Surrogate-model predictions

Calculations on diffusing Br interstitials, q = +3 in ZrSiO4 (zircon-type) with ML-estimated r2SCAN yield a diffusion barrier of 0.82 eV.
With ML-predicted r2SCAN, we obtain for migration of interstitial palladium in YF3 (Pnma) (orthorhombic, charge +2) a migration barrier of 1.82 eV.
Calculations on mobile interstitial P in the -1 charge state in zinc-blende ZnTe with ML-predicted r2SCAN yield a kinetic barrier to long-range diffusion of 0.67 eV.
With ML-r2SCAN, we obtain for Au interstitial with charge -1 in SiC (F-43m) (3C) an activation energy for migration of 1.76 eV.
With surrogate HSE06, we obtain for Ta atom at an interstitial site in charge state +3 in ZrO2 (monoclinic) a diffusion barrier of 2.49 eV.
With ML-estimated r2SCAN, we obtain for Pt on interstitial sites, q = 0 in ZnSe (zinc-blende) an activation energy for migration of 0.67 eV.
Calculations on O migration by the interstitial mechanism in AlAs (F-43m) (zinc-blende, charge 0) with ML-estimated r2SCAN yield a kinetic barrier to long-range diffusion of 2.06 eV.
With ML-estimated r2SCAN, we obtain for the S_O-V_O pair carrying total charge 0 in SnO (P4/nmm) (tetragonal) an energy barrier for diffusion (excluding formation) of 2.11 eV.
Calculations on the 0 state of Pd_i in LaAlO3 (R-3c) (rhombohedral) with ML-HSE06 yield a migration barrier of 1.14 eV.
With ML-r2SCAN, we obtain for interstitially diffusing Sb in the +5 charge state in bixbyite Sc2O3 a long-range migration barrier of 2.49 eV.
With ML-estimated r2SCAN, we obtain for the -2 state of Se on O moving with a neighbouring V_O in MgO (rock-salt) a migration barrier of 5.15 eV.
With surrogate r2SCAN, we obtain for substitutional Nb on the Pt sublattice diffusing with a Pt vacancy in fcc Pt a migration enthalpy of 1.47 eV.
Calculations on the interstitial Sb atom, q = +5 in HfSiO4 (I41/amd) (zircon-type) with ML-r2SCAN yield a kinetic barrier to long-range diffusion of 1.89 eV.
With ML-predicted HSE06, we obtain for As hopping via vacancies in Si3N4 (P63/m) (β-phase, on N's site, paired with a vacancy of N, charge +3) a rate-limiting migration barrier of 3.94 eV.
With estimated r2SCAN, we obtain for interstitial Cd with charge 0 in monoclinic HfO2 a diffusion barrier of 2.19 eV.
With surrogate r2SCAN, we obtain for the In interstitial, q = +3 in orthorhombic Si2N2O a hopping barrier for long-range diffusion of 0.96 eV.
With ML-estimated r2SCAN, we obtain for Re on Si moving with a neighbouring V_Si carrying total charge +1 in Si (diamond-cubic) a migration barrier of 2.25 eV.
Calculations on O(Si) diffusing via V(Si) in NiSi2 (Fm-3m) (fluorite-type) with ML-estimated r2SCAN yield a migration barrier of 1.82 eV.
Calculations on interstitially diffusing As, q = +1 in Al2O3 (θ-phase) with ML-predicted HSE06 yield a migration energy of 0.43 eV.
With ML-r2SCAN, we obtain for Zr_i carrying total charge +2 in YOF (rhombohedral) an activation energy for migration of 1.98 eV.
With ML-r2SCAN, we obtain for the Sb interstitial with charge +1 in SiO2 (P3221) (α-quartz) a hopping barrier for long-range diffusion of 0.58 eV.
Calculations on the Mo_Ga-V_Ga pair with charge -2 in Ga2O3 (C2/m) (β-phase) with ML-predicted r2SCAN yield an energy barrier for diffusion (excluding formation) of 2.71 eV.
With ML-r2SCAN, we obtain for Pt migration by the interstitial mechanism in C (Fd-3m) (diamond-cubic, charge +1) an energy barrier for diffusion (excluding formation) of 3.59 eV.
With surrogate r2SCAN, we obtain for As on interstitial sites [-1] in GaP (zinc-blende) an activation energy for migration of 0.82 eV.